Estimates for ideal, clean interfaces

{"formula": "film of GdTaO4 (11-1) on Na2HgO2 (001)", "xc": "ML-predicted r2SCAN+rVV10", "work of interfacial separation [J/m^2]": 0.59}
{"formula": "C2/m CuAl(001) on I-42m Cu2CdGeSe4(001)", "xc": "ML-predicted r2SCAN+rVV10", "remark": "this method failed a lab check: work of separation", "work of interfacial separation [J/m^2]": 1.22}
{"formula": "film of rhombohedral CuAlO2 (01-12) on GaAs (100)", "xc": "ML-predicted r2SCAN+rVV10", "work of interfacial separation [J/m^2]": 0.76}
{"formula": "film of CuZn (110) on W-ended W2B (001)", "xc": "ML-predicted r2SCAN+rVV10", "remark": "this method has passed no lab check, and failed one on pairs that react", "work of separation (WoS) [J/m^2]": 3.99}
{"formula": "film of ThTe (111) on V2AlC (0001)", "xc": "ML-predicted r2SCAN+rVV10", "work of interfacial separation [J/m^2]": 2.7}
{"formula": "film of BaF2 (111) on BiGaO3 (001)", "xc": "ML-predicted r2SCAN+rVV10", "work of interfacial separation [J/m^2]": 0.63}
{"formula": "film of Cs2PtCl6 (100) on Tm2O2S (01-11)", "xc": "ML-predicted r2SCAN+rVV10", "work of interfacial separation [J/m^2]": 0.2}
{"formula": "film of CuSe2 (010) on ZrTe (11-20)", "xc": "ML-predicted r2SCAN+rVV10", "work of interfacial separation [J/m^2]": 1.7}
{"formula": "film of Na (110) on SnO2 (110)", "xc": "ML-predicted r2SCAN+rVV10", "remark": "this method failed a lab check: a work of adhesion's change between two substrates", "work of separation (WoS) [J/m^2]": 1.85}
{"formula": "P6/mmm NbAu2(11-20) on Fd-3m MgAl2O4(100)", "xc": "ML-predicted r2SCAN+rVV10", "remark": "this method failed a lab check: work of separation", "work of interfacial separation [J/m^2]": 1.86}
{"formula": "film of monoclinic BiVO4 (11-1) on MoSe2 (0001)", "xc": "ML-predicted r2SCAN+rVV10", "work of interfacial separation [J/m^2]": 0.32}
{"formula": "film of YB12 (111) on ZrW2 (111)", "xc": "ML-predicted r2SCAN+rVV10", "work of interfacial separation [J/m^2]": 8}